Properties predicted by machine learning for known or invented materials (not calculations):

[ML-r2SCAN+rVV10 with HSE06 band edges] P42/mnm RuIn3(001) on C2/c GdNbO4(010) (remark: 4f levels left out): VBM of RuIn3 relative to GdNbO4 = 4.37 eV
[ML-r2SCAN+rVV10] Te2Se2O3 (C2), (10-1) surface: E_surf = 0.34 J/m^2
[ML-r2SCAN meta-GGA] tetragonal Ba2Sr2MgO5 (I-4): bulk modulus = 79 GPa
[ML-r2SCAN+rVV10] a-P9Te44Se47 (remark: a learned potential made the glass): density = 4.90 g/cm^3
[ML-r2SCAN meta-GGA] La3InO6 (R-3): r2SCAN-calculated ε_inf = 4.06
[ML-HSE06 hybrid DFT] orthorhombic Rb3Sc2InNi3Cl18 (Pmc21): estimated band gap = 4.14 eV
[ML-r2SCAN+rVV10] Fm-3m SrO(100) on Fddd TiGe2(010) (remark: this method failed a lab check): work of separation = 0.68 J/m^2
[ML-HSE06 hybrid DFT] (001) Ruddlesden-Popper Ba4Zr3S10 surface (I4/mmm), from the bulk band edges: ionization potential (IP) = 4.73 eV
[ML-HSE06 + SOC] AlP0.25Sb0.75/InAs on a (110) InP substrate (remark: this method failed a lab check): VBM of AlP0.25Sb0.75 relative to InAs = 0.01 eV
[ML-r2SCAN meta-GGA] (010) monoclinic Cu2HgSnTeS3 surface (Cm), from the bulk band edges: ionization potential (IP) = 5.38 eV
[ML-r2SCAN+rVV10] amorphous La72Zr28 oxynitride with 25% N (remark: a learned potential made the glass): E_form = -3.13 eV per atom
[ML-GGA-PBEsol] rhombohedral HoTi2Cu7AgSn (R-3m): bulk modulus = 133 GPa
[ML-r2SCAN+rVV10] 1L MoTe2 in contact with ZrSiSe: unrelaxed work of adhesion = 0.31 J/m^2
[ML-r2SCAN+rVV10] rhombohedral Cs3Sc8Zr4O8Br8 (R-3m): bulk modulus = 43.2 GPa
[ML-r2SCAN with hybrid band edges] Sc0.8Si0.2O1.16N0.29 on top of 4H-SiC (remark: a learned potential made the glass; this method failed a lab check): CBM of Sc0.8Si0.2O1.16N0.29 relative to 4H-SiC = 0.78 eV
[ML-r2SCAN+rVV10 with HSE06 band edges] SrTiO3(110)/6H SiC(0001)A heterointerface, fit 2: VBM of SrTiO3 relative to SiC = -1.90 eV